Surrogate-model predictions

Formula  Functional  Remark  Work of separation [J/m2]
Pm-3m LaZn(100) on C2/m NbTe2(20-1)  ML-predicted r2SCAN+rVV10  -  1.9
Cmce KO (010) covered by I4/mmm TaNi2 (001)  ML-predicted r2SCAN+rVV10  this method failed a lab check: work of separation  0.8
P6_3/mmc SrAgP (10-12) covered by Im-3m Nb (100)  ML-predicted r2SCAN+rVV10  this method failed a lab check: work of separation  2.3
Pbcn Rh2O3 (010) covered by Cmcm NaAlF4 (010)  ML-predicted r2SCAN+rVV10  -  0.5
Pt3Sn (111) deposited on tungsten carbide-structured MoC (10−10)  ML-predicted r2SCAN+rVV10  this method has passed no lab check, and failed one on pairs that react  3.2
Ibam V6Si5(110) on Cmc21 Si2N2O(010)  ML-predicted r2SCAN+rVV10  this method failed a lab check: work of separation  2.2
Fd-3m NdMg2 (111) covered by Pm-3m TmTl (110)  ML-predicted r2SCAN+rVV10  -  1.8
Pna2_1 CdP2 (110) covered by Pm-3n Nb3Te (110)  ML-predicted r2SCAN+rVV10  this method failed a lab check: work of separation  3.4
I4_1/amd CaCrO4 (100) covered by Im-3m K (111)  ML-predicted r2SCAN+rVV10  this method failed a lab check: work of separation  1
Pnma MoO3 (100) covered by Fm-3m Al (110)  ML-predicted r2SCAN+rVV10  this method failed a lab check: work of separation  2.2
P4_2/nmc ZrO2 (101) covered by R-3m PtCoO2 (0001)  ML-predicted r2SCAN+rVV10  this method failed a lab check: work of separation  2.7
Fm-3m SnTe (100) covered by Pnma YCuS2 (100)  ML-predicted r2SCAN+rVV10  -  0.4
Pm-3m FeCo (110) covered by Pmn2_1 WTe2 (001)  ML-predicted r2SCAN+rVV10  -  1.4
P-6m2 MoC(11-20) on Pm-3n Nb3Sn(111)  ML-predicted r2SCAN+rVV10  -  4.1
P-6m2 WC(10-10) on P4/mmm TiAl(110)  ML-predicted r2SCAN+rVV10  -  5.1
P213 RhSi(100) on I41md NbP(001)  ML-predicted r2SCAN+rVV10  -  4.4
Re (0001) deposited on SiO2 (0001) (quartz type)  ML-predicted r2SCAN+rVV10  this method failed a lab check: a work of adhesion's change between two substrates  0.4
P6_3/mmc BaAgP (10-10) covered by P-3m1 CaMg2Sb2 (10-11)  ML-predicted r2SCAN+rVV10  -  0.8
Pm-3m LaPd3(100) on P42/mnm MoO2(100)  ML-predicted r2SCAN+rVV10  -  2
Pm-3m SrMg(100) on C2/m CuAl(001)  ML-predicted r2SCAN+rVV10  -  2.3
Im-3m Ta (110) covered by Pmmn RuB2 (100)  ML-predicted r2SCAN+rVV10  -  5.4
Fm-3m LiCl (100) covered by Fm-3m CaF2 (110)  ML-predicted r2SCAN+rVV10  -  0.5
Fm-3m PtIn2 (110) covered by Cmcm Nb2B3 (010)  ML-predicted r2SCAN+rVV10  -  3.1
Fm-3m CdO (100) covered by Fm-3m LaS (100)  ML-predicted r2SCAN+rVV10  this method failed a lab check: work of separation  1.8
Pnma Co2Si (100) covered by P2_13 PtAl (110)  ML-predicted r2SCAN+rVV10  -  4
P2_1/m ZrS3 (001) covered by P-43m Cu3VS4 (110)  ML-predicted r2SCAN+rVV10  -  0.6
Pnnm NiSb2 (010) covered by Fd-3m YNi2 (100)  ML-predicted r2SCAN+rVV10  -  2.8
P4/nmm PrOI(001) on R-3c InF3(11-20)  ML-predicted r2SCAN+rVV10  -  0.4
Fm-3m RbCl (100) covered by Immm Rb2PtS2 (001)  ML-predicted r2SCAN+rVV10  -  0.3
P2_13 ZrOS (100) covered by Fm-3m Co2FeAl (100)  ML-predicted r2SCAN+rVV10  this method failed a lab check: work of separation  2.7
I4/mmm MoSi2 (110) covered by Pm-3m NbRh3 (110)  ML-predicted r2SCAN+rVV10  -  4.8
Cmcm ScGe (001) covered by I4/mmm Pt2Si (101)  ML-predicted r2SCAN+rVV10  -  2.7